Estimates for ideal, clean interfaces

C2/m BaBiO3(001) on P-3m1 Mg3Nb6O11(0001); ML-r²SCAN+rVV10; work of separation W_sep: 2.44 J m-2
cubic SiGe (110) covered by orthorhombic Bi2SiO5 (110); ML-r²SCAN+rVV10; work of separation W_sep: 1.89 J m-2